Approximate values from a learned model for known or invented materials (not simulated directly)

Calculations on the Ti₄P₃/3C-SiC(110) interface with ML-r2SCAN yield an interfacial energy per unit area (γ_int) of 2.35 J/m2.
Calculations on the Nb₅Si₃/InP(110) interface with ML-r2SCAN yield an interfacial energy per unit area (γ_int) of 0.96 J/m2.
With ML-r2SCAN, we obtain for the Zr/AlP(001) interface an interfacial energy per unit area (γ_int) of -0.99 J/m2.
Calculations on the V₃Ge/6H-SiC(0001̄) interface with ML-r2SCAN yield an interfacial energy per unit area (γ_int) of 1.87 J/m2.
Calculations on the ErH₂/InP(001) interface with ML-r2SCAN yield an interfacial energy per unit area (γ_int) of -0.38 J/m2.
Calculations on ScNiGa2 on AlN(0001) with ML-r2SCAN yield an interfacial energy per unit area (γ_int) of 1.64 J/m2.
With ML-r2SCAN, we obtain for the ZrB₁₂/ZnO(0001) interface an interfacial energy per unit area (γ_int) of -1.26 J/m2.
With ML-r2SCAN, we obtain for the TiCo₂Ga/GaN(101̄0) interface an interfacial energy per unit area (γ_int) of 1.56 J/m2.
With ML-r2SCAN, we obtain for the Au₃Cu/3C-SiC(110) interface an interfacial energy per unit area (γ_int) of 1.91 J/m2.
Calculations on Mo3Si on 4H-SiC(0001) with ML-r2SCAN yield an interfacial energy per unit area (γ_int) of 2.24 J/m2.
With ML-r2SCAN, we obtain for the Ti₂Cu₃/Si(110) interface an interfacial energy per unit area (γ_int) of -0.25 J/m2.
With ML-r2SCAN, we obtain for the NbSi₂/c-BN(110) interface an interfacial energy per unit area (γ_int) of 3.98 J/m2.
With ML-r2SCAN, we obtain for the CoSi₂/O-terminated diamond(110) interface an interfacial energy per unit area (γ_int) of -1.86 J/m2.
Calculations on Gd3Si5 on InAs(110) with ML-r2SCAN yield an interfacial energy per unit area (γ_int) of -0.14 J/m2.
With ML-r2SCAN, we obtain for the Ti₃Ir/Si(111) interface, with As segregation an interfacial energy per unit area (γ_int) of -0.16 J/m2.
Calculations on NbC on c-BN(001) with ML-r2SCAN yield an interfacial energy per unit area (γ_int) of 3.99 J/m2.